| crystal | theory | remark | eWF [eV] |
|---|---|---|---|
| a-HfO2/HfTa interface, with 4.5 O/nm² at the interface | ML-r2SCAN meta-GGA | a learned potential made the glass; this method failed a lab check | 3.6 |
| crystalline Rh3NbN4 on amorphous Al2O3 | ML-r2SCAN meta-GGA | a learned potential made the glass; this method failed a lab check | 4.2 |
| a-Al2O3/crystalline Hf3WN4 interface | ML-r2SCAN meta-GGA | a learned potential made the glass; this method failed a lab check | 4.9 |
| a-HfO2/LaZn interface | ML-r2SCAN meta-GGA | a learned potential made the glass; this method failed a lab check | 3.3 |